Pd3Ag2Zn (Cmmm, orthorhombic), (001)-oriented surface
functional: an ML model of the study of adsorption in HSE06 (starting from r2SCAN's structures)
ΔE_O* (HSE06): 1.9 eV

Co2BPSe6 (R3, rhombohedral), (01-12)-oriented surface
functional: ML-r2SCAN
E_ads(H) from r2SCAN: -0.1 eV

Ga5SiSb (P4/mmm, tetragonal), (001)-oriented surface
functional: ML-RPBE
DFT-RPBE CO adsorption energy: -0.1 eV

Pd7Al2Si2 (Imm2, orthorhombic), (011)-oriented surface
functional: an ML model of the study of adsorption in HSE06 (starting from r2SCAN's structures)
ΔE_Cl* (HSE06): -1.3 eV

MgHfSn2 (P4/mmm), (111) surface
functional: an ML model of the study of adsorption in HSE06+D4 (starting from r2SCAN's structures)
E_ads(S) from HSE06+D4: -2.0 eV

Zr4Ga3SiGe3As (I4/mmm), (105) surface
functional: an ML model of the study of adsorption in HSE06+D4 (starting from r2SCAN's structures)
E_ads(O) from HSE06+D4: -1.4 eV

AgSnSbTe3 (P3m1), (11-20) surface
functional: ML-RPBE
RPBE ΔE_ads(*N): 2.0 eV

Ti3VN3 (Cm, monoclinic), (110)-oriented surface
functional: an ML model of the study of adsorption in HSE06 (starting from r2SCAN's structures)
ΔE_N* (HSE06): -2.2 eV

Ag12HgS6 (R-3, rhombohedral), (10-11)-oriented surface
functional: an ML model of the study of adsorption in HSE06+D4 (starting from r2SCAN's structures)
E_ads(H) from HSE06+D4: 0.4 eV

Sr2LaGaO (P4/mmm, tetragonal), (001)-oriented surface
functional: ML-r2SCAN
E_ads(O) from r2SCAN: -2.4 eV

gallium nitride (P6_3mc, hexagonal), (10-10)-oriented surface
functional: ML-r2SCAN
ΔE_NH3* (r2SCAN): -1.4 eV

TbAuZn4 (P6/mmm, hexagonal), (0001)-oriented surface
functional: ML-RPBE
RPBE ΔE_ads(*O): -1.1 eV

TaZn5Be2 (P4/mmm, tetragonal), (110)-oriented surface
functional: ML-RPBE
RPBE ΔE_ads(*N): -1.3 eV

Li12Y6In (R-3), (0001) surface
functional: ML-r2SCAN
E_ads(C) from r2SCAN: 1.7 eV

Ba3Se4 (Fd-3m, cubic), (100)-oriented surface
functional: ML-RPBE
RPBE ΔE_ads(*H): 0.4 eV

SrGe2 (I4/mmm), (110) surface
functional: ML-RPBE
RPBE ΔE_ads(*N): 0.5 eV

Cu7Au3Ga4 (C2/m, monoclinic), (111)-oriented surface
functional: ML-RPBE
DFT-RPBE CO adsorption energy: -0.4 eV

ZrAg3Si (Cmcm, orthorhombic), (010)-oriented surface
functional: ML-BEEF-vdW, on RPBE's structures
BEEF-vdW hydrogen adsorption energy E_ads: 0.1 eV

Te3Mo15Se19 (P2_1/m, monoclinic), (001)-oriented surface
functional: ML-RPBE
RPBE ΔE_ads(*H): 0.0 eV

magnesium zirconate (R-3, rhombohedral), (0001)-oriented surface
functional: an ML model of the study of adsorption in HSE06+D4 (starting from r2SCAN+rVV10's structures)
E_ads(H) from HSE06+D4: 2.0 eV

Hf3ON (R-3, rhombohedral), (0001)-oriented surface
functional: ML-RPBE
RPBE ΔE_ads(*O): -2.9 eV

Bf-titanium monoboride, (111)-oriented surface
functional: ML-RPBE
RPBE ΔE_ads(*H): -0.8 eV

lithium magnesium germanate (I-4, tetragonal), (105)-oriented surface
functional: ML-BEEF-vdW, on RPBE's structures
BEEF-vdW hydrogen adsorption energy E_ads: 0.2 eV

La3Pd3In (Cmcm, orthorhombic), (130)-oriented surface
functional: an ML model of the study of adsorption in HSE06+D4 (starting from r2SCAN's structures)
energy of adsorption of CH3 from the D4-corrected HSE06 hybrid functional: 0.2 eV